README: all listed values are machine-learned estimates of what the stated method would give and should not be cited as calculations or measurements. Some random noise has been added.

For a system consisting of one Ga atom in place of a host Si atom at the interface of Cr3Ga on Si(110) (remark: an idealized interface), the surrogate r2SCAN segregation energy (minimum dopant energy over interface sites minus its energy within the semiconductor) is -1.0 eV.
The surrogate r2SCAN work of adhesion (energy per area to part the interface into relaxed surfaces, leaving the impurity where the energy is lower) for Cu(001) bonded to CrB-type TaB(111) with C at a dose of 1.3e15 cm^-2 in between (remark: not checked against measurements) is about 1.6 J/m2.
For a single CSn2V defect in Ge (Fd-3m), we find the surrogate HSE06 full dissociation energy (cost of separating the cluster into a vacancy and individual dopants, all neutral) to be 1.5 eV.
If you need the film-substrate work of separation (including relaxation, with the impurity remaining on the surface where it is more stable) for Sn(100) on niobium monoxide-type NbO(110) with N impurities at 1.1e15 cm⁻² where the two meet (remark: this method has passed no lab check, and failed one on pairs that react), surrogate r2SCAN+rVV10 gives about 0.9 J/m².
For interstitial Cl and Si at a site normally held by O on neighbouring sites in ZnO (P63mc) (remark: all defects neutral), the pair binding energy expected from surrogate HSE06 is 3.9 eV.
What does surrogate HSE06 give for the interstitial binding energy (relative to the existing neutral cluster and a distant neutral interstitial, positive if bound) of the complex formed when a single vanadium interstitial joins a complex of one vacancy and two Be on adjoining lattice sites in silicon? 2.3 eV.
The surrogate HSE06 result for the binding energy (neutral pair relative to its separate neutral parts, positive if bound) of one F atom in place of a host O atom and substitutional Al on the Cu site side by side in cuprite Cu2O is about 2.1 eV.
Our surrogate HSE06 estimate of the defect-pair binding energy (all species neutral, positive for attraction) for a complex of the V_Zn defect and Zr substituting for Zn at nearest-neighbour separation in zinc-blende ZnSe is about 3.3 eV.
For Cr(110) bonded to Ti-ended Ti5Si3(0001) (Mn5Si3 structure) with Cl impurities at 9.8e14 cm⁻² in between (remark: this method has passed no lab check, and failed one on pairs that react), the relaxed separation energy per unit area expected from surrogate r2SCAN+rVV10 is about 0.8 J/m2.
Checked the surrogate r2SCAN+rVV10 relaxed film-substrate work of separation for the NiAl(110)/CoSi2(111) (fluorite structure) junction incorporating F at an areal density of 13.3 nm^-2 (remark: this method has passed no lab check, and failed one on pairs that react) and got 0.9 J/m2.
The table lists the surrogate r2SCAN interfacial dopant segregation energy for the Ni interstitial at the Ge(110) face beneath a layer of Ir2Si (Co2Si type) (remark: an idealized interface) as about -1.50 eV.
